TiSi3 (Pmma), neutral vacancy on the Ti sublattice, Ti-rich limit by ML-r2SCAN → ΔE_f 3.26 eV
MnNb10Si8MoIr14 (I4/m), neutral vacancy on the Si sublattice, Si-rich limit by ML-r2SCAN → ΔE_f 3.43 eV
HfSc4N4 (I4/m), neutral vacancy on the N sublattice, N-rich limit by ML-r2SCAN → ΔE_f 4.59 eV
AgPt2Ba5 (I4/mcm), neutral vacancy on the Ba sublattice, Ba-rich limit by ML-r2SCAN → ΔE_f 1.10 eV
Sc2RuSi2 (P4/mbm), neutral Ru vacancy, Ru-rich by ML-r2SCAN → ΔE_f 2.51 eV
SnTi3S8 (P2), neutral vacancy on the S sublattice, S-rich limit by ML-r2SCAN → ΔE_f 0.89 eV
AlAg2TeSe4 (P1), neutral vacancy on the Se sublattice, Se-rich limit by ML-r2SCAN+rVV10 → ΔE_f 0.86 eV
Y3PS6 (Cmc21), neutral P vacancy, P-rich by ML-r2SCAN → ΔE_f 1.69 eV
YTe2Rh (Pnma), neutral vacancy on the Rh sublattice, Rh-rich limit by ML-r2SCAN → ΔE_f 0.53 eV
ZnRh6V5 (Immm), neutral vacancy on the Zn sublattice, Zn-rich limit by ML-r2SCAN → ΔE_f 2.34 eV
pseudolyonsite (copper(II) orthovanadate), neutral vacancy on the vanadium sublattice, V-rich limit by ML-r2SCAN → ΔE_f 11.40 eV
RuMg2Si2 (C2/m), neutral vacancy on the Mg sublattice, Mg-rich limit by ML-r2SCAN → ΔE_f 1.78 eV
NaBi2MnO6 (P1), neutral Mn vacancy, Mn-rich by ML-r2SCAN+U → ΔE_f 7.75 eV
Sc4InSn (Pmmm), neutral Sc vacancy, Sc-rich by ML-r2SCAN → ΔE_f 1.32 eV
Hf(CN2)2 (R-3), neutral N vacancy, N-rich by ML-r2SCAN → ΔE_f 3.28 eV
InMn3Sr3Ba3 (P21/m), neutral vacancy on the Mn sublattice, Mn-rich limit by ML-r2SCAN → ΔE_f 0.41 eV